# Values estimated by a neural network for materials that may not exist (not calculations)

ML-r²SCAN+rVV10 run on intermetallic TiNiBi in I4/mmm finished: plasma frequency ωp = 3.65 eV
ML-r²SCAN run on gadolinium iron germanide (GdFeGe) in Pnma finished: plasma frequency ωp = 1.74 eV
ML-r²SCAN run on intermetallic ZrCu6In6 in Immm finished: plasma frequency ωp = 4.66 eV
ML-r²SCAN+rVV10 run on LiPdSn4 in I4/mcm finished: plasma frequency ωp = 4.78 eV
ML-r²SCAN run on Ga11SiO18 in P3m1 finished: plasma frequency ωp = 2.27 eV
ML-r²SCAN run on intermetallic Sc10Mn15Co9Ru6 in P-3 finished: plasma frequency ωp = 1.46 eV
ML-r²SCAN run on Ta3C2O in C2/m finished: plasma frequency ωp = 4.46 eV
ML-r²SCAN run on intermetallic LaZrIr in Cmcm finished: plasma frequency ωp = 3.84 eV
ML-r²SCAN run on magnesium palladium telluride (MgPd3Te4) in P-3m1 finished: plasma frequency ωp = 3.74 eV
ML-r²SCAN run on lanthanum calcium rhodium germanide (LaCaRhGe3) in Pmma finished: plasma frequency ωp = 2.89 eV
ML-r²SCAN run on intermetallic Rh5Au in Cmmm finished: plasma frequency ωp = 5.98 eV
ML-r²SCAN+rVV10 run on KC12(PF6) in P-1 finished: plasma frequency ωp = 2.68 eV
ML-r²SCAN run on intermetallic Sc6Ru7In16 in Fm-3m finished: plasma frequency ωp = 2.21 eV
ML-r²SCAN run on YGe in Cmcm finished: unscreened plasma frequency ωp from the r²SCAN functional = 3.85 eV
ML-r²SCAN run on Cu3Ir2B in C2/c finished: plasma frequency ωp = 3.91 eV
ML-r²SCAN run on intermetallic ScPd2Au in I4/mmm finished: plasma frequency ωp = 4.51 eV
ML-r²SCAN run on Sc2Ti4Zn6Pt in P63/mmc finished: plasma frequency ωp = 1.94 eV
ML-r²SCAN run on intermetallic Hf10Zr4CuAu3 in R3m finished: plasma frequency ωp = 2.39 eV
ML-r²SCAN+rVV10 run on Y4AlTeSe2 in P2/m finished: plasma frequency ωp = 3.35 eV
ML-r²SCAN run on intermetallic TcAg3Al in C2/m finished: plasma frequency ωp = 4.18 eV
ML-r²SCAN run on intermetallic Ta4FeRu2 in I4/mmm finished: plasma frequency ωp = 3.86 eV
ML-r²SCAN run on intermetallic Mg3NbAu2 in P4/mmm finished: plasma frequency ωp = 5.52 eV
ML-r²SCAN run on palladium mercury selenide (Pd3Hg2Se) in Cmcm finished: plasma frequency ωp = 3.38 eV
ML-r²SCAN run on niobium cobalt phosphide (NbCo4P2) in P42/mnm finished: plasma frequency ωp = 2.43 eV